## NaTe6P2Ir2S12 (I4/mmm)
ML-r2SCAN+rVV10 results
shear modulus G: 12.6 GPa

## Ti(0001) on KBr(001) (rock salt type)
ML-r2SCAN+rVV10 with HSE06 band edges results
Schottky barrier to the conduction band: 0.92 eV

## BRhBi3 (Cmmm)
ML-r2SCAN+rVV10 results
bulk modulus K: 42.3 GPa

## Na2HgSiSe4 (I-42m), (100) surface plane
ML-DFT (r2SCAN) results
VBM depth below vacuum: 6.00 eV

## non-crystalline Al-Mg-O-N (cation ratio Al:Mg = 51:49, N/(N+O) = 0.27)
ML-DFT (r2SCAN) results
remark: a learned potential made the glass
formation energy per atom: -2.40 eV atom⁻¹

## amorphous As75Y25 oxynitride with 28% N
an ML model of a learned potential results
density (d): 4.47 g/cc

## interface between Ti3Pd5 and ZnO(10-10)
ML-DFT (r2SCAN) results
specific interface energy γi: -1.00 J/m²

## KCu3Zn2 (P6/mmm)
ML-DFT (r2SCAN) results
ΔEf: 0.06 eV atom⁻¹

## junction between CdSeTe (Te fraction 0.375) and InAsP (P fraction 0.3125), (001) orientation, at the in-plane lattice constant of CdSe0.75Te0.25
ML-HSE06 with spin–orbit coupling results
remark: this method failed a lab check
valence-band edge of CdSe0.625Te0.375 above that of InAs0.6875P0.3125: -0.33 eV

## non-crystalline SiSrAlOx (Si:Sr:Al = 52:33:15)
an ML model of a learned potential results
density (d): 3.16 g/cc

## Ba2BScO5 (P21)
ML-DFT (r2SCAN) results
effective mass of a hole (m*h): 6.2 m0

## Na2HoWO4(VO4) (Ibca)
ML-DFT (r2SCAN) results
remark: without LO-TO splitting
maximum zone-center phonon frequency (no LO-TO splitting): 1008 cm⁻¹

## junction between β-Al0.25In0.5Ga1.25O3 and β-(Al0.125Ga0.875)2O3, (010) orientation, at the in-plane lattice constant of β-Al0.75In0.25GaO3
an ML model of a dielectric-dependent hybrid with spin–orbit coupling results
remark: this method failed a lab check
valence-band edge of β-Al0.25In0.5Ga1.25O3 above that of β-Al0.25Ga1.75O3: 0.12 eV

## TiTaF7 (P21/m)
ML-hybrid DFT (HSE06) results
predicted electronic band gap: 2.01 eV

## non-crystalline Si–Sb–Se (12 at.% Si, 14 at.% Sb and 74 at.% Se)
an ML model of a learned potential results
density (d): 4.19 g/cc

## Cd2Bi2O5 (P-1)
ML-DFT (r2SCAN) results
electronic part of the relative permittivity (εel): 5.20

## Ag2CoBO4 (I-4)
ML-DFT (r2SCAN) results
remark: without LO-TO splitting
maximum zone-center phonon frequency (no LO-TO splitting): 907 cm⁻¹

## HfGeO4(001)/MgO(100) stack
ML-r2SCAN+rVV10 with HSE06 band edges results
valence-band edge of HfGeO4 above that of MgO: -1.43 eV

## junction between InAsP (P fraction 0.25) and In0.4375Ga0.5625As0.3125Sb0.6875, (001) orientation, at the in-plane lattice constant of AlSb
ML-HSE06 with spin–orbit coupling results
remark: this method failed a lab check
conduction-band edge of In0.4375Ga0.5625As0.3125Sb0.6875 above that of InAs0.75P0.25: 0.34 eV

## Co3Pb on HfO2
ML-DFT (r2SCAN) results
remark: a learned potential made the glass
unrelaxed interfacial separation energy per unit area: 0.26 J/m²

## MgMnN2 (P21/c)
ML-r2SCAN+U results
remark: without LO-TO splitting
maximum zone-center phonon frequency (no LO-TO splitting): 704 cm⁻¹

## SrNi3As3 (Pm-3n)
ML-DFT (r2SCAN) results
predicted electronic band gap: 0.00 eV

## PrRhCd2 (Cmcm)
ML-DFT (r2SCAN) results
bulk modulus K: 79 GPa

## TiN(100)/WS2(0001) Schottky contact
ML-r2SCAN+rVV10 with HSE06 band edges results
remark: this method failed a lab check
Schottky barrier to the conduction band: 0.26 eV

## Sc2ZrGe6 (Amm2), (001) surface plane
ML-RPBE results
RPBE-calculated carbon adsorption energy ΔE_C*: 2.74 eV

## Si14H12N2CoO4 (P21/c)
ML-r2SCAN+rVV10 results
ΔEf: -0.58 eV atom⁻¹

## Y6RhGa2 (P-62m)
ML-DFT (r2SCAN) results
shear modulus G: 28.0 GPa

## BaAl2ZrO6 (Pbcn)
ML-DFT (r2SCAN) results
bulk modulus K: 104 GPa

## cubic GeTe(111)/La2Zr2O7(110) stack
ML-r2SCAN+rVV10 with HSE06 band edges results
valence-band edge of GeTe above that of La2Zr2O7: 3.54 eV

## Na5ReO6 (C2/m), O self-interstitial (O_i), at the allowed chemical potentials that minimize its formation energy
ML-r2SCAN with HSE06 band edges results
remark: further charges may be stable
formation energy (EF = Eg/2): 2.36 eV

## Ca2TeO5 (P21/c)
ML-r2SCANh results
remark: without LO-TO splitting
maximum zone-center phonon frequency (no LO-TO splitting): 787 cm⁻¹

## junction between Hg0.1875Mg0.8125S0.375Te0.625 and AlGaSb (Al fraction 0.25), (001) orientation, at the in-plane lattice constant of GaSb
ML-HSE06 with spin–orbit coupling results
remark: this method failed a lab check
valence-band edge of Hg0.1875Mg0.8125S0.375Te0.625 above that of Al0.25Ga0.75Sb: -1.25 eV